Estimated by a model fitted to DFT

Calculations on a WC-type MoP (10-10)/tetragonal Pt<sub>3</sub>Ge (112) junction with ML-r2SCAN+rVV10 yield an ideal work of separation of 3 J/m². With ML-r2SCAN+rVV10, we obtain for R-3c IrF3(01-12) on Cmc21 Si2N2O(110) an ideal work of separation of 2.29 J/m².